Surrogate-model predictions for real and hypothetical materials (not simulated directly):

ML-HSE06 with spin–orbit coupling gives the junction between Zn0.4375Mg0.5625S0.875Se0.125 and Ga0.3125Al0.6875P grown on GaAs(001) (remark: this method failed a lab check) a CBM of Al0.6875Ga0.3125P relative to Zn0.4375Mg0.5625S0.875Se0.125 of -0.40 eV. ML-HSE06 with spin–orbit coupling gives the junction between Al0.125Ga0.875As0.9375P0.0625 and AlSb0.125P0.875 grown on GaAs(001) (remark: this method failed a lab check) a CBM of AlP0.875Sb0.125 relative to Al0.125Ga0.875As0.9375P0.0625 of -0.37 eV. ML-HSE06 with spin–orbit coupling gives the junction between In0.4375Ga0.5625As0.625P0.375 and In0.5Al0.0625Ga0.4375As grown on GaAs(001) (remark: this method failed a lab check) a CBM of In0.5Al0.0625Ga0.4375As relative to In0.4375Ga0.5625As0.625P0.375 of -0.16 eV. ML-HSE06 with spin–orbit coupling predicts that the junction between AlSb0.625As0.375 and MgS0.4375Se0.1875Te0.375 grown on InP(001) (remark: this method failed a lab check) has a CBM of MgS0.4375Se0.1875Te0.375 relative to AlAs0.375Sb0.625 of 0.03 eV. ML-HSE06 with spin–orbit coupling predicts that the junction between InSb0.5As0.5 and Ga0.0625Al0.9375Sb grown on InSb(001) (remark: this method failed a lab check) has a CBM of Al0.9375Ga0.0625Sb relative to InAs0.5Sb0.5 of 1.06 eV. ML-HSE06 with spin–orbit coupling predicts that the junction between Ge0.6875Si0.3125 and Ge0.1875Si0.8125 grown on GaAs(110) (remark: this method failed a lab check) has a CBM of Si0.8125Ge0.1875 relative to Si0.3125Ge0.6875 of -0.31 eV. ML-HSE06 with spin–orbit coupling predicts that InAs/In0.5625Al0.4375As0.9375Sb0.0625 on AlAs(110) (remark: this method failed a lab check) has a CBM of In0.5625Al0.4375As0.9375Sb0.0625 relative to InAs of 0.53 eV. ML-HSE06 with spin–orbit coupling gives the junction between Ga0.75In0.25N and ZnO grown on ZnO(0001) (remark: this method failed a lab check) a CBM of ZnO relative to In0.25Ga0.75N of 0.28 eV. ML-HSE06 with spin–orbit coupling predicts that In0.8125Al0.1875As/GaAs0.1875Sb0.8125 on GaSb(001) (remark: this method failed a lab check) has a CBM of GaAs0.1875Sb0.8125 relative to In0.8125Al0.1875As of 0.41 eV. ML-HSE06 with spin–orbit coupling gives Hg0.0625Zn0.9375Se/Al0.25Ga0.75As0.5P0.5 on GaAs(001) (remark: this method failed a lab check) a CBM of Al0.25Ga0.75As0.5P0.5 relative to Hg0.0625Zn0.9375Se of 0.32 eV. ML-HSE06 with spin–orbit coupling predicts that AlSb/GaAs0.0625Sb0.9375 on AlP0.1875Sb0.8125(001) (remark: this method failed a lab check) has a CBM of GaAs0.0625Sb0.9375 relative to AlSb of -0.33 eV. ML-HSE06 with spin–orbit coupling predicts that the junction between GaSb and In0.6875Ga0.3125As0.6875Sb0.3125 grown on InP(001) (remark: this method failed a lab check) has a CBM of In0.6875Ga0.3125As0.6875Sb0.3125 relative to GaSb of -0.85 eV. ML-HSE06 with spin–orbit coupling gives the junction between In0.625Al0.1875Ga0.1875As and InN grown on InP(001) (remark: this method failed a lab check) a CBM of InN relative to In0.625Al0.1875Ga0.1875As of -0.48 eV. ML-HSE06 with spin–orbit coupling gives the junction between CdSe and Zn0.375Cd0.25Mg0.375Se grown on In0.6875Al0.3125As(110) (remark: this method failed a lab check) a CBM of Zn0.375Cd0.25Mg0.375Se relative to CdSe of 0.56 eV. ML-HSE06 with spin–orbit coupling predicts that MgS0.8125Te0.1875/In0.3125Al0.25Ga0.4375As on MgS0.5Se0.375Te0.125(001) (remark: this method failed a lab check) has a CBM of In0.3125Al0.25Ga0.4375As relative to MgS0.8125Te0.1875 of -0.73 eV. ML-HSE06 with spin–orbit coupling predicts that the junction between InP0.8125As0.1875 and CdS grown on In0.625Al0.375As(001) (remark: this method failed a lab check) has a CBM of CdS relative to InAs0.1875P0.8125 of -0.09 eV. ML-HSE06 with spin–orbit coupling predicts that the junction between AlAs and In0.1875Al0.25Ga0.5625As0.75Sb0.25 grown on GaAs(001) (remark: this method failed a lab check) has a CBM of In0.1875Al0.25Ga0.5625As0.75Sb0.25 relative to AlAs of 0.06 eV. ML-HSE06 with spin–orbit coupling gives In0.8125Al0.1875As0.5P0.5/In0.875Ga0.125As0.5P0.5 on InP(001) (remark: this method failed a lab check) a CBM of In0.875Ga0.125As0.5P0.5 relative to In0.8125Al0.1875As0.5P0.5 of -0.24 eV. ML-HSE06 with spin–orbit coupling predicts that Al0.875Ga0.125As/In0.625Al0.1875Ga0.1875As on InP(110) (remark: this method failed a lab check) has a CBM of In0.625Al0.1875Ga0.1875As relative to Al0.875Ga0.125As of -0.56 eV. ML-HSE06 with spin–orbit coupling gives the junction between AlSb and CdTe0.125Se0.875 grown on InAs(001) (remark: this method failed a lab check) a CBM of CdSe0.875Te0.125 relative to AlSb of -1.23 eV. ML-HSE06 with spin–orbit coupling gives the junction between Ga0.875Al0.125As and GaP grown on InP(110) (remark: this method failed a lab check) a CBM of GaP relative to Al0.125Ga0.875As of 0.11 eV. ML-HSE06 with spin–orbit coupling predicts that the junction between Ga0.8125Al0.1875N and Ga0.75In0.25N grown on AlN(0001) (remark: this method failed a lab check) has a CBM of In0.25Ga0.75N relative to Al0.1875Ga0.8125N of -0.95 eV. ML-HSE06 with spin–orbit coupling gives Al0.5625Ga0.4375As0.6875P0.3125/Al0.375Ga0.625Sb on In0.75Al0.25As(001) (remark: this method failed a lab check) a CBM of Al0.375Ga0.625Sb relative to Al0.5625Ga0.4375As0.6875P0.3125 of 0.56 eV. ML-HSE06 with spin–orbit coupling predicts that the junction between GaSb0.5625As0.4375 and In0.625Al0.375As0.4375P0.5625 grown on Hg0.3125Cd0.6875S(110) (remark: this method failed a lab check) has a CBM of In0.625Al0.375As0.4375P0.5625 relative to GaAs0.4375Sb0.5625 of 0.01 eV.